ordered InAs0.2P0.8 (P21, monoclinic) was studied in ML-r2SCAN+rVV10, where its effective mass (holes) equals 0.54 m0.
CeCdV2O8 (I-4m2, tetragonal) was studied in ML-r²SCAN, where its m_e* equals 43 m0.
Within ML-r²SCAN, the Sb_Sn + Sn_Sb antisite pair in Ti12Sn3Sb (Pmmm, orthorhombic) (charge: 0) is found to have a site-exchange energy for two neighboring atoms of 0.13 eV.
Within ML-r2SCAN+rVV10 with HSE06 band edges, monolayer WSSe (S side down) on TaN(100) (remark: this method failed a lab check) is found to have an n-type Schottky barrier height of 0.42 eV.
Within ML-HSE06, a (1 0 0) slab of Li2BaGeS4 (I-42m, tetragonal) (from the bulk band edges) is found to have an ionization potential (IP) of 7.03 eV.
Ga2GeS4 (Pnma, orthorhombic) was studied in ML-r²SCAN, where its static ε_r equals 13.5.
The neutral V_In defect in HgIn6Te4 (P-1, triclinic) (In-rich) was studied in ML-r2SCAN+rVV10, where its formation energy equals 0.33 eV.
amorphous Ge6Se66Te28 was studied in ML-r2SCAN+rVV10 (remark: a learned potential made the glass), where its mass per unit volume equals 4.74 g/cm³.
NpBr2F2 (Cmmm, orthorhombic) was studied in ML-HSE06, where its predicted bandgap energy equals 2.37 eV.
SrAg2ZnSn (Imm2, orthorhombic) was studied in ML-r²SCAN, where its predicted bandgap energy equals 0.00 eV.
Mg2WIrO6 (P-6m2) was studied in ML-r²SCAN (remark: without LO-TO splitting), where its highest Γ-point phonon frequency equals 784 1/cm.
CsCuUSe3 (Cmcm, orthorhombic) was studied in ML-HSE06, where its predicted bandgap energy equals 2.04 eV.
N on O's site in Mg2Ti3O8 (P63mc) (in the growth that favours it most) was studied in ML-r2SCAN with HSE06 band edges (remark: further charges may be stable), where its energy of defect formation with the Fermi level at the gap centre equals 2.05 eV.
Within an ML model of the study of a defect (r2SCAN, against HSE06's band edges), interstitial Al in Zr2TeS3 (C2/m) (remark: further charges may be stable) is found to have a mid-gap defect formation energy in the most favourable chemical-potential limit of -0.37 eV.
Within ML-r²SCAN, Tb3Se4 (I-43d, cubic) is found to have a plasma frequency ω_p of 2.60 eV.
O vacancy migration in Sc2Sn2O7 (C2/m, monoclinic) (ion charge: -2, path: the easiest) was studied in ML-HSE06 on a learned potential's paths, where its activation barrier for hopping equals 0.65 eV.